Every entry in this file is a machine-learned estimate of what the listed functional would return, not a calculated or measured result. Some random noise has been added.

Our estimated r2SCAN estimate of the relaxed work of separation (cost per unit area of detaching the film, with the impurity on the more favourable face) for Sn-terminated Zr<sub>2</sub>SnC(0001) (211 MAX structure) coated with Al<sub>3</sub>Sc(111), with H at 1/2 monolayer coverage at the boundary (remark: not checked against measurements) is 1.02 J m⁻².
What does estimated r2SCAN give for the film-substrate work of separation (including relaxation, with the impurity remaining on the surface where it is more stable) of the NiAl(110)/HfO<sub>2</sub>(111) (baddeleyite structure) boundary decorated with 9.6 atoms of S per square nanometre (remark: not checked against measurements)? 0.1 J m⁻².
For the Pd(111)/PtCoO<sub>2</sub>(01-12) (delafossite structure) interface with 1.3e15 O atoms per square centimetre (remark: not checked against measurements), the relaxed separation work (lower of the values for leaving the impurity on the film or on the substrate) at the estimated r2SCAN level of theory is 1.1 J m⁻².
Next is Cd on Ge's site next to P on Si's site in zinc-blende SiGe (F-43m, an ordered alloy), where estimated HSE06 puts the pair binding energy (> 0 is attractive) for neutral defects at 1.8 eV.
Estimated r2SCAN dopant segregation energy (best interface site relative to the semiconductor interior, negative if the interface is preferred) for the C-on-Si substitution in the interfacial region of a-Sn<sub>0.6</sub>Zn<sub>0.4</sub>O<sub>1.6</sub>/Si(100) (remark: an idealized interface; a learned potential made the glass): -1.0 eV.
We report the estimated HSE06 pair binding energy (energy released on pairing) for neutral pair from neutral constituents for a Li dopant on an Al site next to a Sb dopant on an Al site (LiAl–SbAl) in corundum (aluminum(III) oxide) as 7.21 eV.
